Estimates, from a fitted model

For each compound: ML-estimated melting point [K]; ML-estimated formation energy [eV/atom]
W0.5Se0.5, 1654 -0.35
MnMg, 1210 0.01
CoAg13, 1074 0.09
PtRb2Cl4, 777 -1.58
Sn3Te, 656 -0.18
Ga0.91Sb1.09Se0.3, 868 -0.31
NF3, 76.7 -0.56
GdSe0.06S0.94, 2538 -2.30
Bi6Ru7Yb4, 1504 -0.36
SnLi8Se6, 1174 -1.22
LaNdSn, 1872 -0.76
Cs3K2ErMoCl12, 827 -2.09
CuAgAl6, 869 -0.09
SrGa2GeSe6, 1126 -0.97
CeK3Br6, 910 -2.12
I3SV, 618 -0.49
Ba2Sn, 1337 -0.68
Na8SO6, 1000 -1.73
CuI2, 649 -0.23
NdOs, 1827 -0.12
YCaCsH6, 1069 -0.55
GdLaO3, 2516 -3.78
PdCl4 [I4_1/amd, tetragonal], 405 -0.40
Cd0.6Sr0.4F2, 1353 -3.12